* MAX-phase Ti3AuC2: ML-DFT-r2SCAN bulk modulus 188 GPa
* ZnWAlOx glass (Zn:W:Al = 46:32:22): ML-r2SCAN+rVV10 (remark: a learned potential made the glass) density 5.49 g/cm³
* rhombohedral SrBiO2Cl (#146): ML-DFT-HSE06 estimated band gap 4.67 eV
* tetragonal AlTi2O4(AsO4) (#82): ML-DFT-HSE06 estimated band gap 4.61 eV